The (110) face of triclinic C16H12F3NO2 (space group P-1) was studied in ML-r2SCAN+rVV10, where its surface formation energy equals 0.12 J/m2. The (210) face of cubic perovskite BPd3Y was studied in ML-DFT-r2SCAN, where its work function Φ equals 3.87 eV. The Nb_Th defect in tetragonal INTh (space group P4/nmm) was studied in ML-r2SCAN+rVV10 with HSE06 band edges (remark: further charges may be stable), where its (+/0) charge transition level above the VBM equals 1.75 eV. monoclinic Li9N30Ti20 (space group C2/m) was studied in ML-DFT-r2SCAN, where its bulk modulus B equals 201 GPa. C on As's site in InGa3As4 (space group P-43m) was studied in ML-DFT-HSE06 (remark: further charges may be stable), where its (0/-) charge transition level above the VBM equals 0.04 eV. Within ML-HSE06 + SOC, Al0.5Ga0.5Sb/In0.0625Al0.9375As on InAs(110) (remark: this method failed a lab check) is found to have a valence-band offset (Al0.5Ga0.5Sb minus In0.0625Al0.9375As) of 0.71 eV. The (2-30) face of triclinic Co5K (space group P-1) was studied in ML-r2SCAN+D4, where its work function Φ equals 2.94 eV. Mg2Ta4CoHPt8 (space group P4/mmm) was studied in ML-DFT-r2SCAN, where its heat of formation equals -0.69 eV/atom. Within ML-DFT-r2SCAN, tetragonal KMo2O8Pr (space group I-4) is found to have an ε(0) of 10.7. a β-Al1.25In0.25Ga0.5O3/β-Al1.5In0.25Ga0.25O3 heterostructure, pseudomorphic on β-In0.25Ga1.75O3(010) was studied in an ML model of a dielectric-dependent hybrid + SOC (remark: this method failed a lab check), where its valence-band offset (β-Al1.25In0.25Ga0.5O3 minus β-Al1.5In0.25Ga0.25O3) equals 0.05 eV. Within ML-DFT-r2SCAN, rhombohedral As4Cu6Mg3S12 (space group R3) is found to have an ε(0) of 10.6. Within ML-r2SCAN+rVV10, monoclinic As2Au2KRb3 (space group Pm) is found to have a m_e* of 0.36 mₑ. Within ML-DFT-r2SCAN, AlSb on amorphous HfO2 (remark: a learned potential made the glass; this method failed a lab check) is found to have an effective gate work function φ_m,eff of 3.53 eV. Within ML-r2SCAN+rVV10, Pb(111)/NiSi2(111) (remark: this method failed a lab check) is found to have a W_sep of 1.18 J/m2. Within ML-r2SCAN with hybrid band edges, amorphous Al0.6Ta0.4O1.63N0.18 on InGaSb2 (remark: a learned potential made the glass; this method failed a lab check) is found to have a conduction band offset (Al0.6Ta0.4O1.63N0.18 minus InGaSb2) of 2.42 eV. Within ML-r2SCAN+rVV10, orthorhombic Ru5Si3(010) on a monoclinic SrBiO3(010) substrate (remark: this method failed a lab check) is found to have a W_sep of 2.83 J/m2.